# Estimates from a network trained on simulations for real and hypothetical materials (not simulated directly)

| formula | space group | system | functional | remark | result |
|---|---|---|---|---|---|
| SrS3 (strontium sulfide) | Aea2, orthorhombic | P dopant on a S site (PS) | ML-DD-RSH-CAM | further charges may be stable | (−/0) CTL above the VBM 1.33 eV |
| Ba2GeCN4 | P-1, triclinic | - | ML-r2SCAN | - | me* 0.73 m_e |
| La2Ir4GeSb3 | P-4m2, tetragonal | - | ML-r2SCAN | - | bulk modulus B 147 GPa |
| V-W-Zn compound V5W4Zn | P4/mmm, tetragonal | (100) surface | ML-r2SCAN | - | E_surf 3.01 J m-2 |
| Ge5Sb3O | P63/mcm | (10-12) surface | ML-r2SCAN | - | work function 4.51 eV |
| bilayer CaAsTe3 | - | - | ML-r2SCAN+rVV10 | this method failed a lab check | work of separation 0.301 J m-2 |
| SrTlPtCl7 (strontium thallium platinum chloride) | R-3m, rhombohedral | - | ML-r2SCAN+rVV10 | - | formation energy -1.48 eV atom⁻¹ |
| Cs2BaUGe3Se11 | P2/m, monoclinic | - | ML-r2SCAN+rVV10 | - | me* 13.2 m_e |